{"formula": "CaKAs", "sg": "I4_1md", "xc": "ML-r²SCAN+rVV10", "electron effective mass m* [m_0]": 0.250}